Machine-learning estimates, not calculations

hexagonal LaZn₅ (10-10) covered by cubic Po (100); ML-estimated r2SCAN+rVV10; work of separation (WoS) 1.7 J/m^2
P4mm BaTiO3(110) on I-42d ZnGeAs2(101); ML-estimated r2SCAN+rVV10; work of separation (WoS) 0.7 J/m^2